Estimated by a model fitted to DFT

## PdGa (111)/fcc Co (110) stack
ML-estimated r2SCAN+rVV10 results
work of separation: 3.4 J/m²

## ScSi (001)/CuS (0001) stack
ML-estimated r2SCAN+rVV10 results
work of separation: 2.1 J/m²

## NbGa3 (101)/CaCl2 (010) stack
ML-estimated r2SCAN+rVV10 results
remark: this method failed a lab check: work of separation
work of separation: 0.6 J/m²

## Cs (100)/In (110) stack
ML-estimated r2SCAN+rVV10 results
work of separation: 0.8 J/m²

## PdHg (101)/BaNbO3 (100) stack
ML-estimated r2SCAN+rVV10 results
work of separation: 1.4 J/m²

## CoPt (001)/ZrSi (010) stack
ML-estimated r2SCAN+rVV10 results
work of separation: 5.5 J/m²

## P63mc MoN(11-20) on P-4m2 Ga2AsP(100) [zincblende (110)]
ML-estimated r2SCAN+rVV10 results
remark: this method failed a lab check: work of separation
work of separation: 1.9 J/m²

## InGaSb2 (001) [zincblende (100)]/CaCd2Sb2 (10-11) stack
ML-estimated r2SCAN+rVV10 results
work of separation: 0.6 J/m²